Estimates for ideal, clean interfaces

crystal; functional; remark; work of separation per unit area [J/m^2]
Pm-3m Ti3AlC(100) deposited on R-3c LaAlO3(10-14); surrogate r²SCAN+rVV10; this method failed a lab check: work of separation; 1.8
R-3c AlF3(10-11) deposited on P41212 TeO2(101); surrogate r²SCAN+rVV10; -; 0.34